# Properties predicted by machine learning for possibly hypothetical materials (not calculations)

compound; symmetry; system; theory; remark; trap level Et − Ev (1+/0) [eV]
SnCd2GeAs4; I-4; niobium substituting for tin (Nb_Sn); ML-DD-RSH-CAM; further charges may be stable; 0.1